Estimates, from a fitted model

# ML-estimated shear modulus [GPa]; ML-estimated bulk modulus B [GPa]; ML-estimated melting point [kelvin]
Ga2O16Si5Zn3 | 60 138 1700
CaO8Re2Sm2 | 76 152 2000
K0.02Cs0.98 | 0.73 2.02 290
Ga0.9B0.1N | 121 211 2000
MnCo2Sn0.31Sb0.69 | 73 161 1400
Eu2FeO6P | 59 142 1600
VNi0.97Al0.03 | 76 187 1600
Ag6Ge4Na8O24S3 | 20.6 61 950
BaNi2Sb2Ti | 34.1 66 1400
BrO | 5.8 8.9 270
CoNiTi | 72 182 1400
Hf2NiRh5 | 112 221 2000
CeO5W | 46.6 94 1500
Ta0.9Nb0.1C0.98 | 221 345 3900
Zr6AlGeB4 | 103 147 2200
Cu2Ga0.13Ge0.87Te3 | 20.0 45.2 910
Al2O7SrY2 | 109 176 2100
AlFe12 | 77 148 1600
GaO8SnZn5 | 52 149 1900
Mg7Mo | 28.1 50 970
Al2Bi2Br13Cs | 5.8 11.3 580
CdInMoSe3 | 17.3 40.2 1100
Dy1.6Eu0.4Zr2O7 | 89 172 2400
Li5CoHSe4 | 16.0 31.0 980